Machine-learning estimates for materials that may not exist:

ML-PBEsol predicts that RhSn$_3$Tc$_2$ (No. 191) has a room-temperature resistivity of 43.1 μΩ·cm.

ML-HSE06 predicts that Si22H16N2O8 (P-1) has an estimated E$_{gap}$ of 2.53 eV.

ML-r2SCAN predicts that the Tm$_5$Te$_8$(100) surface (No. 12) has a surface energy γ of 0.37 J/m².

ML-r2SCAN gives Ni$_2$Cu$_5$Zn$_2$ (No. 8) a rigidity modulus of 55 GPa.

ML-RPBE gives the C$_7$H$_4$ONBr(001) surface (No. 4) a RPBE adsorption energy of O of 2.32 eV.

ML-HSE06 predicts that the InGa$_3$Cu$_8$B$_4$S$_{16}$(11-1) surface (No. 14) (from the bulk band edges) has an ionization potential (IP) of 5.93 eV.

an ML model of a learned potential predicts that Te-As-Ge-Ga-Se glass (26 at.% As, 17 at.% Ge, 11 at.% Ga and 9 at.% Se, balance Te) has a ρ of 5.06 g/cc.

ML-r2SCAN, from the Fermi surface gives Li$_2$CaCoAgPb$_5$ (No. 51) a ⟨ω$_p$⟩ of 3.82 eV.